## Ba₂AcYO₅ in Cmc2₁, orthorhombic
ML-r²SCAN results
gap slope with pressure: -18 meV/GPa

## Sc₂HfS₅ in Pnma, orthorhombic
ML-r²SCAN results
gap slope with pressure: -16 meV/GPa

## AgRuO(PO4) in C2/c
ML-r²SCAN results
gap slope with pressure: -7 meV/GPa

## cubic double perovskite Sr₂MnTeO₆
ML-r2SCAN+U results
gap slope with pressure: -16 meV/GPa

## Cs4Ni3MoH10F4 in P-1
ML-r2SCAN+U results
gap slope with pressure: -4 meV/GPa

## Ba₃TeS₂ in P1̄, triclinic
ML-r2SCAN+rVV10 results
gap slope with pressure: -52 meV/GPa

## Sr₆Y₇Nb₃Te₂O₂₂ in P1̄, triclinic
ML-r²SCAN results
gap slope with pressure: -7 meV/GPa

## CrAsO₃ (chromium(III) arsenite) in Pnma, orthorhombic
ML-r2SCAN+rVV10 results
gap slope with pressure: 15 meV/GPa

## Tl₂MoO₄ (thallium(I) molybdate) in Pnnm, orthorhombic
ML-r2SCAN+rVV10 results
gap slope with pressure: -176 meV/GPa

## Li4Zn3F10 in Fmm2
ML-r2SCAN+U results
gap slope with pressure: 25 meV/GPa

## Hg₂As₄Br₇Cl in I4mm, tetragonal
ML-r2SCAN+rVV10 results
gap slope with pressure: -56 meV/GPa

## Y₃GaO₆ in R3̄, rhombohedral
ML-r²SCAN results
gap slope with pressure: 42 meV/GPa

## Y₂CaGe₂O₈ in Cm, monoclinic
ML-r²SCAN results
gap slope with pressure: 38 meV/GPa

## Cs2Cu3SnF12 in R-3m
ML-r²SCAN results
gap slope with pressure: -15 meV/GPa

## Cs7Sr6YCuS12 in P1
ML-r²SCAN results
gap slope with pressure: -23 meV/GPa

## S₂H₈Cl₂CuN₄ in C2/c, monoclinic
ML-r2SCAN+rVV10 results
gap slope with pressure: -23 meV/GPa